Machine-learning estimates, not calculations

estimated r²SCAN+rVV10 gives B2 TmTl(110) on trigonal CaCd₂As₂(0001) (remark: this method failed a lab check: work of separation) a work of separation of 1.36 J/m².
estimated r²SCAN+rVV10 gives R-3c LaAlO3(01-12) on Fm-3m Mg2Ge(111) a work of separation of 1.18 J/m².